Properties predicted by machine learning for possibly hypothetical materials (not simulated directly)

Calculations on monoclinic FrCu$_{3}$S$_{2}$ (space group C2/m, monoclinic) with ML-hybrid DFT (HSE06) yield a predicted band gap of 1.49 eV.
With ML-DD-r2SCANH with spin-orbit coupling, we obtain for tetragonal Mg$_{3}$P$_{2}$ (space group P4$_{2}$/nmc, tetragonal) a predicted band gap of 2.58 eV.
With ML-hybrid DFT (HSE06), we obtain for monoclinic CaCrNiPt$_{6}$Au$_{3}$ (space group P2/m, monoclinic) a predicted band gap of 0.00 eV.
Calculations on Sr2TiO4 (space group Pnma) with ML-hybrid DFT (HSE06) yield a predicted band gap of 5.67 eV.
Calculations on KNaBeH4 (space group P21/m) with ML-hybrid DFT (HSE06) yield a predicted band gap of 5.82 eV.
With ML-hybrid DFT (HSE06), we obtain for orthorhombic CaSc$_{6}$HN$_{3}$ (space group Cmcm, orthorhombic) a predicted band gap of 0.00 eV.
Calculations on GdSc7I9Br3 (space group I4/m) with ML-hybrid DFT (HSE06) yield a predicted band gap of 0.44 eV.
Calculations on KC3O5N4H (space group P-1) with ML-hybrid DFT (HSE06) yield a predicted band gap of 3.31 eV.
Calculations on Eu2BiF (space group R-3m) with ML-hybrid DFT (HSE06) yield a predicted band gap of 0.18 eV.
With ML-hybrid DFT (HSE06), we obtain for rhombohedral DyOF (remark: 4f levels left out) a predicted band gap of 6.76 eV.
With ML-hybrid DFT (HSE06), we obtain for monoclinic Ga$_{3}$SnTeSe$_{4}$ (space group Cm, monoclinic) a predicted band gap of 1.54 eV.
Calculations on triclinic Hf$_{7}$SnO$_{16}$ (space group P1, triclinic) with ML-PBE0 yield a predicted band gap of 6.23 eV.